Calculated results with some random noise added

compound, symmetry, system, theory, remark, result
m-ZrO2, -, chlorine substituting for oxygen complexed with strontium substituting for zirconium, approximate HSE, Cl_O–Sr_Zr(+1) has rearranged away from the named sites; the host may rearrange around Cl_O–Sr_Zr(+1), trap level E_t − E_v (3+/+) 0.9 eV
rhombohedral AlLaO3, -, calcium substituting for lanthanum complexed with an oxygen monovacancy, approximate HSE, -, "binding energy E_b (neutral pair from neutral constituents, positive means attraction) 3.91 eV"
bixbyite In2O3, "Ia-3, no. 206", "Mo_i migration, q = +3, unpaired electrons: 3", approximate HSE, "At the lowest form or the saddle a carrier is only weakly bound, and spreads over much of the supercell", 3D migration barrier 1.92 eV
corundum (Al2O3), -, carbon substituting for aluminum complexed with carbon substituting for oxygen, approximate HSE, a level of C_Al–C_O may be missing, "binding energy E_b ((C_Al–C_O)³⁻ formed from C_Al⁻ + C_O²⁻, positive means attraction) 4.14 eV"
tetragonal TiSrO3, "I4/mcm, no. 140", "Cl_i migration, q = -1", approximate r²SCAN, -, 3D migration barrier 2 eV
wurtzite GaN, P63mc, Al on Ga's site next to Zn on Ga's site, approximate HSE, -, trap level E_t − E_v (0/-) 0.42 eV
3C-GaP, -, tellurium substituting for phosphorus complexed with a gallium monovacancy, approximate HSE, -, trap level E_t − E_v (0/-) 0.53 eV
zincblende GaAs, "F-43m, no. 216", "Hf_i migration, q = +2, unpaired electrons: 2", approximate r²SCAN, "The search reached its limit of time before it had tried every likely hop, so a lower path is likelier than usual; If the spin changes on the way, to 0 unpaired electrons, the barrier in r2SCAN could be as low as 0.98 eV; If the spin changes on the way, to 0 unpaired electrons, the barrier in HSE06 could be as low as 1.01 eV", 3D migration barrier 1.23 eV